Neural-network predictions for known or invented materials (not calculations)

compound & functional & remark & work of adhesion [J/m²] \\
\hline
Na₂Si(OH)₆ (2L) & ML-r2SCAN+rVV10 & this method failed a lab check & 0.462 \\
CrCu₂Se₄ (2L) & ML-r2SCAN+rVV10 & this method failed a lab check & 0.354 \\
In₃Se₄ (2L) & ML-r2SCAN+rVV10 & this method failed a lab check & 0.324 \\
bilayer InOCl & ML-r2SCAN+rVV10 & this method failed a lab check & 0.211 \\
Ta₃IrSe₈ (2L) & ML-r2SCAN+rVV10 & this method failed a lab check & 0.342 \\
Ga₂I₅ (2L) & ML-r2SCAN+rVV10 & this method failed a lab check & 0.182 \\
NbFeTe₄ (2L) & ML-r2SCAN+rVV10 & this method failed a lab check & 0.365 \\
AgTe₂Br (2L) & ML-r2SCAN+rVV10 & this method failed a lab check & 0.343 \\
bilayer Bi2Te2Se & ML-r2SCAN+rVV10 & this method failed a lab check & 0.294 \\
Sb₂PO₅(OH) (2L) & ML-r2SCAN+rVV10 & this method failed a lab check & 0.318 \\
bilayer Pb2Bi2S5 & ML-r2SCAN+rVV10 & this method failed a lab check & 0.286 \\
Y₂I₅ (2L) & ML-r2SCAN+rVV10 & this method failed a lab check & 0.198 \\
Zr₂SiAsTe₂ (2L) & ML-r2SCAN+rVV10 & this method failed a lab check & 0.412 \\
CsCSO₃F₃ (2L) & ML-r2SCAN+rVV10 & this method failed a lab check & 0.141 \\
bilayer Zr5As2Pt4 & ML-r2SCAN+rVV10 & this method failed a lab check & 0.409 \\
CdSe (2L) & ML-r2SCAN+rVV10 & this method failed a lab check & 0.290 \\
MnSe (2L) & ML-r2SCAN+rVV10 & this method failed a lab check & 0.350 \\
bilayer Li2WSe4 & ML-r2SCAN+rVV10 & this method failed a lab check & 0.205 \\
Cu₃Te₂O₆Br₂ (2L) & ML-r2SCAN+rVV10 & this method failed a lab check & 0.272 \\
bilayer MnP2S6 & ML-r2SCAN+rVV10 & this method failed a lab check & 0.250 \\
bilayer ZnAsSe3 & ML-r2SCAN+rVV10 & this method failed a lab check & 0.275 \\
CaTiCl₆ (2L) & ML-r2SCAN+rVV10 & this method failed a lab check & 0.207 \\
SnSe (2L) & ML-r2SCAN+rVV10 & this method failed a lab check & 0.494 \\
bilayer Ta4Co2PdSe12 & ML-r2SCAN+rVV10 & this method failed a lab check & 0.340 \\
Mg₃Cu₂O₄Br₂ (2L) & ML-r2SCAN+rVV10 & this method failed a lab check & 0.291 \\
SiSb₂Te₄ (2L) & ML-r2SCAN+rVV10 & this method failed a lab check & 0.329 \\
bilayer CaI2 & ML-r2SCAN+rVV10 & this method failed a lab check & 0.163 \\
V₃Se₈ (2L) & ML-r2SCAN+rVV10 & this method failed a lab check & 0.354 \\
bilayer V2Te5 & ML-r2SCAN+rVV10 & this method failed a lab check & 0.350 \\
Bi₂Se₃ (2L) & ML-r2SCAN+rVV10 & this method failed a lab check & 0.287 \\
ErPS₄ (2L) & ML-r2SCAN+rVV10 & this method failed a lab check & 0.232 \\
LaBr₃ (2L) & ML-r2SCAN+rVV10 & this method failed a lab check & 0.286 \\